Learned estimates of DFT results for real and hypothetical materials:

With ML-r2SCAN meta-GGA, we obtain for Pd₃Cu (No. 166) a minimum plasma frequency of 5.19 eV.
With ML-DFT (PBEsol), we obtain for Ta₃Nb₈CrSi₂₄ (No. 83) a theoretical density of 6.59 g/cc.